README: all listed values are machine-learned estimates of what the stated method would give and should not be cited as calculations or measurements. Some random noise has been added.

The value we adopt for the ML-predicted HSE06 total association energy (energy released when the vacancy and all dopants come together, all species neutral) of a monovacancy with one Se and three Bi substituted in its first shell in silicon is about 7.69 eV.
For the incremental binding energy (separate cluster and interstitial minus the combined complex, all neutral) for Si (Fd-3m) containing interstitial Sc attached to a vacancy with three N on neighbouring lattice sites, the ML-predicted HSE06 value is 3.3 eV.
As for SiGe, ordered as zinc blende (the real alloy is random) containing Zn at a site normally held by Si and an interstitial Li atom as nearest neighbours, the defect-pair binding energy (all species neutral, positive for attraction) with ML-predicted HSE06 comes out at 1.78 eV.
According to ML-predicted HSE06, the pair binding energy (neutral charge states, negative if unbound) for the first-neighbour pair formed by Li at a site normally held by Si and S substituting for Si in silicon equals 3.16 eV.
The predicted defect binding energy (pair and separate parts all uncharged, positive means bound) for Se occupying one Ge site adjacent to the Ru_Ge substitutional defect in SiGe, using ML-predicted HSE06, is 1.5 eV.
The ML-predicted HSE06 data give the interstitial trapping energy for the Ti_i defect trapped by the vacancy-centred Zn4V cluster in silicon (remark: all defects neutral) as 1.8 eV.
With ML-predicted HSE06, the defect binding energy (pair and separate parts all uncharged, positive means bound) for the nearest-neighbour configuration of one La atom in place of a host Ge atom and substitutional Cd on the Si site in SiGe, ordered as zinc blende (the real alloy is random) is about 1.79 eV.
The ML-predicted HSE06 data give the binding energy (energy released when two neutral defects form a neutral pair) for SiGe, ordered as zinc blende (the real alloy is random) containing the N_Ge substitutional defect and Li at an interstitial site as nearest neighbours as 1.2 eV.
Within the ML-predicted HSE06 approximation, the binding energy (drop in energy from two distant neutral defects to one neutral pair) for the 1NN complex of substitutional Ca on the Si site with Ru at a site normally held by Si in Si (Fd-3m) takes the value about 1.6 eV.
In ML-predicted HSE06, the pair binding strength (energy by which the neutral pair lies below its separate neutral constituents) associated with one Al atom in place of a host Si atom and Hf occupying one Si site in adjacent positions in the silicon lattice is about 0.13 eV.
